Task: estimate the ML-r²SCAN+rVV10 with HSE06 band edges result for a VN(100) (Fm-3m) contact to ZrSe2(0001) (P-3m1) (remark: this method failed a lab check).
Answer: n-type Schottky barrier height 0.13 eV

Q: What does ML-r²SCAN+rVV10 with HSE06 band edges give for a Cr5B3(112) (I4/mcm) contact to ZnAl2Te4(100) (I-4) (remark: this method failed a lab check)?
A: The n-type Schottky barrier height is 1.52 eV.

Q: What does ML-r²SCAN+rVV10 with HSE06 band edges give for P4/mmm TiAl(101) on Pnma YCrO3(001) (remark: this method failed a lab check)?
A: The n-type Schottky barrier height is 1.53 eV.

Q: What does ML-r²SCAN+rVV10 with HSE06 band edges give for Fm-3m ThSe(100) on F-43m BAs(110) (remark: this method failed a lab check)?
A: The n-type Schottky barrier height is 1.51 eV.

Q: What does ML-r²SCAN+rVV10 with HSE06 band edges give for Fm-3m LaBi(100) on Fm-3m CdF2(110), fit 3 (remark: this method failed a lab check)?
A: The n-type Schottky barrier height is 0.09 eV.

Task: estimate the ML-r²SCAN+rVV10 with HSE06 band edges result for a HgIn(11-20) (R-3m) contact to LaScO3(111) (Pnma) (remark: this method failed a lab check).
Answer: n-type Schottky barrier height 2.56 eV

Q: What does ML-r²SCAN+rVV10 with HSE06 band edges give for a HfGe2(010) (Cmcm) contact to TiO2(110) (P42/mnm) (remark: this method failed a lab check)?
A: The n-type Schottky barrier height is 0.40 eV.

Q: What does ML-r²SCAN+rVV10 with HSE06 band edges give for an Au(100) (Fm-3m) contact to CO2(111) (Fm-3m) (remark: this method failed a lab check)?
A: The n-type Schottky barrier height is 3.69 eV.

Task: estimate the ML-r²SCAN+rVV10 with HSE06 band edges result for a Ti3AlC(100) (Pm-3m) contact to CaCN2(01-12) (R-3m) (remark: this method failed a lab check).
Answer: n-type Schottky barrier height 1.92 eV

Q: What does ML-r²SCAN+rVV10 with HSE06 band edges give for a ZrW2(110) (Fd-3m) contact to Pb2O3(10-2) (P21/c) (remark: this method failed a lab check)?
A: The n-type Schottky barrier height is 0.23 eV.

Task: estimate the ML-r²SCAN+rVV10 with HSE06 band edges result for a LaMg3(110) (Fm-3m) contact to AlSb(110) (F-43m) (remark: this method failed a lab check).
Answer: n-type Schottky barrier height 0.80 eV

Q: What does ML-r²SCAN+rVV10 with HSE06 band edges give for an YSi2(103) (I41/amd) contact to AlGa3N4(010) (Cm) [wurtzite (11-20)] (remark: this method failed a lab check)?
A: The n-type Schottky barrier height is 1.19 eV.